Estimates, from a fitted model

Columns: ML-estimated melting point T_m [kelvins]; ML-estimated thermal conductivity [W/(cm K)]
YbHg3 is 920 0.246
Cu3F8 (P21) is 683 0.0303
Mn3TlBi13S23 is 1045 0.0082
Cs9La3Sc2Cl24 is 1037 0.0062
Cs9La3Gd2I24 is 944 0.00419
Pr3Ga4 is 1476 0.062
Ti0.6Ce0.4Cd is 1206 0.106
Tl3Sb2Br9 is 634 0.00350